Surrogate-model predictions for possibly hypothetical materials (not calculations):

Fe<sub>17</sub>In<sub>15</sub> [Fm-3m]
functional: ML-DFT-r2SCAN
bulk modulus K: 99 GPa

Cu<sub>2</sub>MoO<sub>4</sub> [I-42m], O self-interstitial
functional: ML-DD-RSH-CAM
remark: further charges may be stable
(0/1-) CTL above the VBM: 2.05 eV

R-3m NaErS2(10-14) on P63/mmc Be(0001), fit 2
functional: ML-r2SCAN+rVV10
remark: this method failed a lab check
work of separation W<sub>sep</sub>: 0.72 J/m²

Ge<sub>7</sub>Si<sub>25</sub> [P1], In substitutional on Ge, Δμ at the growth limit of lowest defect ΔH<sub>f</sub>
functional: ML-r2SCAN with HSE06 band edges
remark: further charges may be stable
defect formation enthalpy with the Fermi energy at midgap: 1.03 eV

Ba<sub>4</sub>ScNbO<sub>8</sub> [Cmmm]
functional: ML-DFT-r2SCAN
directionally averaged lattice thermal conductivity κ<sub>l</sub> at 300 K for a monoisotopic composition (Peierls–Boltzmann equation, r2SCAN): 4.1 W/(m·K)

Al<sub>0.53</sub>Hf<sub>0.47</sub>O<sub>0.76</sub>N<sub>0.65</sub> glass
functional: ML-r2SCAN+rVV10
remark: a learned potential made the glass
modulus of elasticity in tension: 171 GPa

Ni4B3 on AlN(10-10)
functional: ML-r2SCAN with HSE06 band edges
remark: this method failed a lab check
n-type Schottky barrier: 2.63 eV

P42/n Nb3Si(100) on R3c LiTaO3(11-20)
functional: ML-r2SCAN+rVV10 with HSE06 band edges
remark: this method failed a lab check
n-type Schottky barrier: 0.87 eV

K<sub>2</sub>PuF<sub>6</sub> [P-3m1]
functional: ML-DFT-r2SCAN
E<sub>form</sub>: -3.59 eV atom⁻¹

a-Al<sub>0.5</sub>Zr<sub>0.5</sub>O<sub>1.27</sub>N<sub>0.32</sub> in contact with GaN
functional: ML-r2SCAN with hybrid band edges
remark: a learned potential made the glass; this method failed a lab check
CBO (insulator relative to the semiconductor): 1.37 eV

amorphous SiO<sub>2</sub>–HfO<sub>2</sub> dielectric stack whose boron oxide interlayer contains 10.9×10¹⁴ cations per square centimetre
functional: ML-DFT-r2SCAN
remark: a learned potential made the glass; this method failed a lab check; the HfO2 is largely crystalline
V<sub>th</sub> shift: -0.140 V

NaAsS<sub>2</sub> [C2/c]
functional: ML-HSE06 with spin-orbit coupling
predicted energy gap: 2.05 eV

orthorhombic Hf<sub>3</sub>AlN(010) contact on orthorhombic CaCl<sub>2</sub>(010)
functional: ML-r2SCAN+rVV10 with HSE06 band edges
remark: this method failed a lab check
n-type Schottky barrier: 2.07 eV

Ra<sub>2</sub>TlSb<sub>2</sub>F [P2<sub>1</sub>2<sub>1</sub>2<sub>1</sub>]
functional: ML-r2SCAN+rVV10
bulk modulus K: 33.3 GPa

AcZr<sub>3</sub>TlCu<sub>6</sub>O<sub>18</sub> [P2<sub>1</sub>/m]
functional: ML-DFT-r2SCAN
effective mass of electrons: 1.84 m_e

Ba<sub>2</sub>CuAg [R3m], (01-12) surface
functional: an ML model of the study of adsorption in HSE06 (starting from r2SCAN's structures)
ΔE<sub>ads</sub>(OH) at the HSE06 level: -1.86 eV

LaTa3O9 [Pnma], W on Ta's site
functional: ML-DD-RSH-CAM
remark: further charges may be stable
(1+/0) CTL above the VBM: 3.41 eV

AgCu<sub>3</sub>F<sub>7</sub> [P-1]
functional: ML-DFT-r2SCAN
remark: without LO-TO splitting
highest-frequency Γ mode without LO–TO splitting: 517 1/cm

Ba impurity in HCP Co at T = 650 K
functional: ML-DFT-r2SCAN
Gibbs energy of GB segregation: -2.05 eV

Y2CuB4O10 [#14]
functional: ML-DFT-r2SCAN
effective mass of electrons: 16.7 m_e

Bi(0001) coating on CaO(110)
functional: ML-r2SCAN+rVV10
remark: this method failed a lab check
work of separation W<sub>sep</sub>: 0.65 J/m²

amorphous Ge36Si27Te29Se8
functional: ML-r2SCAN+rVV10
remark: a learned potential made the glass
energy of formation: 0.07 eV atom⁻¹

Ba<sub>2</sub>TiSi<sub>2</sub>O<sub>8</sub> [P4bm], H at an interstitial site, Δμ at the growth limit of lowest defect ΔH<sub>f</sub>
functional: ML-r2SCAN with HSE06 band edges
remark: further charges may be stable
defect formation enthalpy with the Fermi energy at midgap: 0.51 eV

PdAlPb [Fmmm], (101) surface
functional: ML-RPBE
DFT-RPBE COOH adsorption energy: -0.54 eV

Ni<sub>13</sub>C<sub>2</sub> [R-3m]
functional: ML-DFT-r2SCAN
unscreened plasma frequency ω<sub>p</sub> from the r²SCAN functional: 2.85 eV

Ga<sub>3</sub>Se<sub>4</sub> [Amm2], (001) surface
functional: ML-r2SCAN+rVV10
surface energy γ: 0.23 J/m²

Hf<sub>4</sub>Mn<sub>4</sub>Cu<sub>7</sub>AgS<sub>16</sub> [Pc]
functional: ML-r2SCAN+rVV10
predicted energy gap: 1.20 eV

SiO<sub>2</sub>–HfO<sub>2</sub>–La<sub>2</sub>O<sub>3</sub> glass (66.7 mol% SiO<sub>2</sub>, 25.8 mol% HfO<sub>2</sub>, 7.5 mol% La<sub>2</sub>O<sub>3</sub>)
functional: ML-r2SCAN+rVV10
remark: a learned potential made the glass
energy of formation: -3.26 eV atom⁻¹

AlPTeS<sub>3</sub> [P-6]
functional: ML-r2SCAN+rVV10
remark: without LO-TO splitting
highest-frequency Γ mode without LO–TO splitting: 573 1/cm

Fe<sub>4</sub>Ru [I4/m], (001) surface
functional: ML-DFT-r2SCAN
work function: 3.96 eV

LiZn7Ga7Ni16Ru [R-3m], (10-17) surface
functional: ML-DFT-PBEsol
work function: 4.62 eV

BL Ta<sub>2</sub>CdS<sub>6</sub>
functional: ML-r2SCAN+rVV10
remark: this method failed a lab check
ideal work of separation: 0.302 J/m²